Estimates, from a fitted model

Table. ML-estimated enthalpy of formation ΔH_f [eV atom⁻¹].
Ba3MnCu9MoO15: -1.5
Zr7ScNi2: -0.27
DyCd4Sc2InCu2: -0.37
NaCeCl4: -2.5
TiNi2Te: -0.51
Er3Mg2F13: -4.2
LaB2.93H2.93 (No. 221): -0.49
Sr5Bi3S2F31: -2.9
Ca4Zn3Ge4O15: -2.4
SrTb2NiO5: -3.1
Cs2KLuCl6: -2.5
CdAlZrO4F: -3.1
Y3La5O12 (Ia-3d): -3.8
TiCr: -0.04
AgBiSBr2: -0.53
KCaH3: -0.49
Nb0.3Ta0.7Mn2: -0.16
Cu8Ga: -0.06
AlSb2 (No. 205): -0.16
Sc2Cu: -0.23
Rb7Cu6F19: -2.4
Fe(OK)2: -1.6
Rb5PrPtBr10: -1.7
Gd0.9Ce0.1Ni4Sn: -0.43
W2Ga5: -0.05
CoGe2WO8: -1.9
AuBrO: -0.10
Pr2SeTe2 (No. 164): -1.9
PdCl4: -0.41
CaP2F12: -3.1
Cd2SiH2O5 (Imm2): -1.8
AgHF2 (No. 166): -1.4